Estimated by a model fitted to DFT

estimated r²SCAN+rVV10 run on Mg(0001) on Sn-ended Zr2SnC(0001) (211 MAX structure) (remark: this method has passed no lab check, and failed one on pairs that react) finished: reversible work per unit area to separate the interface into two free surfaces = 1.8 J m-2
estimated r²SCAN+rVV10 run on Pm-3m LaZn(100) on Fd-3m Si(100) (remark: this method failed a lab check: work of separation) finished: work per unit area to separate the interface into two free surfaces = 3.7 J m-2
estimated r²SCAN+rVV10 run on film of rhombohedral NaRhO₂(0001) on zircon-type NbBO₄(100) finished: work per unit area to separate the interface into two free surfaces = 1.3 J m-2
estimated r²SCAN+rVV10 run on Pnma PtGe(001) on P63/mmc Zr(0001) finished: work per unit area to separate the interface into two free surfaces = 3.8 J m-2
estimated r²SCAN+rVV10 run on film of cubic Ba₃SnO(110) on cubic CoGa(110) finished: work per unit area to separate the interface into two free surfaces = 1.1 J m-2
estimated r²SCAN+rVV10 run on film of tetragonal HfH₂(101) on tetragonal Nb₄O₅(100) finished: work per unit area to separate the interface into two free surfaces = 2.6 J m-2
estimated r²SCAN+rVV10 run on film of MgCu2-type ScNi₂(111) on cubic LaSe(100) finished: work per unit area to separate the interface into two free surfaces = 2.2 J m-2
estimated r²SCAN+rVV10 run on I4/mcm CuAl2(110) on P63/mmc Zr(10-11) finished: work per unit area to separate the interface into two free surfaces = 3.4 J m-2
estimated r²SCAN+rVV10 run on film of monoclinic CoGe(001) on orthorhombic Ir₃Si₄(100) finished: work per unit area to separate the interface into two free surfaces = 3.9 J m-2
estimated r²SCAN+rVV10 run on film of body-centered cubic Ta(110) on cubic TaIr₃(110) finished: work per unit area to separate the interface into two free surfaces = 6 J m-2
estimated r²SCAN+rVV10 run on film of hexagonal Ru(0001) on cubic Ba₃SnO(110) finished: work per unit area to separate the interface into two free surfaces = 1.7 J m-2
estimated r²SCAN+rVV10 run on R3m NiS(02-21) on P-43m Cu3TaS4(110) (remark: this method failed a lab check: work of separation) finished: work per unit area to separate the interface into two free surfaces = 0.7 J m-2
estimated r²SCAN+rVV10 run on R-3m Ti5Al2C3(0001) on Cmcm ScGe(010) finished: work per unit area to separate the interface into two free surfaces = 2.9 J m-2
estimated r²SCAN+rVV10 run on film of cubic TmAu(111) on hexagonal MoP(101̄1) finished: work per unit area to separate the interface into two free surfaces = 3 J m-2
estimated r²SCAN+rVV10 run on film of cubic Ta₃Al₂C(100) on cubic SrSe(100) (remark: this method failed a lab check: work of separation) finished: work per unit area to separate the interface into two free surfaces = 1.1 J m-2
estimated r²SCAN+rVV10 run on film of hexagonal TiSe(101̄0) on monoclinic MgWO₄(111̄) (remark: this method failed a lab check: work of separation) finished: work per unit area to separate the interface into two free surfaces = 1.1 J m-2
estimated r²SCAN+rVV10 run on R-3m Ba2PCl(0001) on P63mc CdBr2(0001) finished: work per unit area to separate the interface into two free surfaces = 0.2 J m-2
estimated r²SCAN+rVV10 run on film of D019 Ti₃Al(101̄0) on orthorhombic PdSi(011) finished: work per unit area to separate the interface into two free surfaces = 3.4 J m-2
estimated r²SCAN+rVV10 run on I4/mcm Mo5Ge3(100) on Fm-3m Rb2O(100) (remark: this method failed a lab check: work of separation) finished: work per unit area to separate the interface into two free surfaces = 1.5 J m-2
estimated r²SCAN+rVV10 run on CoAl(110) on Ti-terminated Ti₃SiC₂(0001) (remark: this method has passed no lab check, and failed one on pairs that react) finished: reversible work per unit area to separate the interface into two free surfaces = 4.7 J m-2
estimated r²SCAN+rVV10 run on film of CsCl-type TiTc(100) on P-AuBr(001) (remark: this method failed a lab check: work of separation) finished: work per unit area to separate the interface into two free surfaces = 2.4 J m-2
estimated r²SCAN+rVV10 run on film of rhombohedral Ni₃C(101̄4) on rhombohedral CuRhO₂(101̄4) (remark: this method failed a lab check: work of separation) finished: work per unit area to separate the interface into two free surfaces = 3 J m-2
estimated r²SCAN+rVV10 run on film of B2 TmTl(110) on cubic RuSi(110) (remark: this method failed a lab check: work of separation) finished: work per unit area to separate the interface into two free surfaces = 3 J m-2
estimated r²SCAN+rVV10 run on Fm-3m Fe3Al(100) on Fm-3m HfN(100) finished: work per unit area to separate the interface into two free surfaces = 3.3 J m-2